Neural-network predictions for known or invented materials (not first-principles results)

We ran ML-r2SCAN+rVV10 and r2SCAN on Fe2MoO4 (molybdenum ferrite) [C2/c, #15] and found that its largest ωLO among the polar modes is 681 cm^-1.
When SnGe2S3 [Pmn21] is calculated with ML-r2SCAN and r2SCAN+rVV10, the largest ωLO among the polar modes is 334 cm^-1.
When Ti2CaBaO6 [Amm2, #38] is calculated with ML-DFT (r2SCAN), the largest ωLO among the polar modes is 829 cm^-1.
When Cu2RbGaSe4 [I-4] is calculated with ML-DFT (r2SCAN), the largest ωLO among the polar modes is 261 cm^-1.
When CoSF [P3m1, #156] is calculated with ML-r2SCAN+rVV10 and r2SCAN, the largest ωLO among the polar modes is 471 cm^-1.
When KLiCe2O5 [I4/mcm] is calculated with ML-DFT (r2SCAN), the largest ωLO among the polar modes is 726 cm^-1.
We ran ML-r2SCAN and HSE06 on InO2 [Pbca, #61] and found that its largest ωLO among the polar modes is 777 cm^-1.
When C7H6BFO3 [P21/c, #14] is calculated with ML-PBEsol+U, the largest ωLO among the polar modes is 3442 cm^-1.